Properties predicted by machine learning for known or invented materials (not simulated directly).

With ML-r2SCAN+rVV10, we obtain for the (10-12) surface of LuAcTe2 (P-3m1) an E_surf of 0.70 J m⁻².
Calculations on the (210) surface of TaVMoIr (F-43m) with ML-r2SCAN yield an E_surf of 3.03 J m⁻².
Calculations on the (100) surface of Bi2OS2 (C2/m) with ML-r2SCAN+rVV10 yield an E_surf of 0.26 J m⁻².
With ML-r2SCAN, we obtain for the (211) surface of In2SnSe (I-42d) an E_surf of 0.42 J m⁻².